Estimated by a model fitted to DFT

In (101) bonded to YPO₄ (100) by ML-estimated r²SCAN+rVV10 (remark: this method failed a lab check: a work of adhesion's change between two substrates) → interfacial work of separation 0.47 J/m^2
hexagonal HfB₂ (101̄1)/rhombohedral RbNdSe₂ (101̄4) interface by ML-estimated r²SCAN+rVV10 (remark: this method failed a lab check: work of separation) → interfacial work of separation 1.17 J/m^2
hexagonal BaAgSb (0001)/monoclinic TiS₃ (001) interface by ML-estimated r²SCAN+rVV10 → interfacial work of separation 0.58 J/m^2
P63/mmc YSF(0001) on P-3m1 Ge2As2Te5(0001) by ML-estimated r²SCAN+rVV10 → interfacial work of separation 0.35 J/m^2